Estimates, from a fitted model

For each compound: ML-estimated Poissons ratio; ML-estimated formation enthalpy [eV/atom]; ML-estimated bulk modulus [GPa]; ML-estimated Debye temperature Θ_D [K]
BrCsO9Ti3, 0.28, -2.38, 60, 359
Zr₀.₇Hf₀.₃N₀.₉₃₅, 0.25, -1.95, 240, 509
Ca₂ZrO₄, 0.26, -3.58, 130, 563
Ti₆AlZnN₄, 0.23, -1.42, 200, 653
Ti6Mg4C7N3, 0.21, -0.89, 190, 754
V2Hg, 0.30, 0.07, 140, 303
TaAl2 (space group P6222), 0.24, -0.27, 150, 423
Zr₂RhC, 0.32, -0.87, 170, 357
Al₀.₆₁Pt₃.₃₉, 0.36, -0.41, 260, 251
ZrRh₄O₈, 0.34, -1.57, 230, 465
Re₀.₀₈Rh₀.₉₂, 0.26, -0.02, 270, 451
PdSc₀.₈Zr₁.₂, 0.35, -0.62, 110, 260
Ni4Sb10.8Sn1.2, 0.30, -0.19, 90, 247
C₁₁F₂₁, 0.30, -1.34, 5.4, 172
Sn0.6MoAs0.4C, 0.26, -0.06, 170, 410
Nb₃AgBr₁₆, 0.27, -0.94, 13, 129
Zr₆Dy₆Pb₄S₂O₃₁, 0.30, -3.03, 120, 381
Ti₄TaC₄N, 0.19, -1.12, 270, 765
Pd₀.₉₅Rh₀.₀₅, 0.38, 0.01, 190, 279
SmInFe (space group Pnma), 0.29, -0.31, 73, 241
AlMg, 0.31, -0.03, 52, 407
Ba₀.₉₆Sn₀.₀₄Nb₂O₆, 0.26, -3.05, 110, 410
GdCoO₃, 0.29, -2.59, 180, 463
WNbV, 0.37, -0.04, 240, 324
SbLi, 0.29, -0.44, 29, 217
Rb₃N, 0.35, 0.08, 10, 103
Ti₃Si₀.₉Ge₀.₁C₂, 0.20, -0.90, 180, 777
Ti₀.₉₅Mo₀.₀₅C₀.₉₈, 0.18, -0.95, 240, 909
Ge₂H₆, 0.22, 0.18, 6.6, 222
Co₃N₂, 0.34, 0.00, 210, 442
Ti₂Nb₂C₃N (space group Fm-3m), 0.21, -1.08, 280, 833
Ba2Ge10N2O19, 0.30, -2.01, 90, 410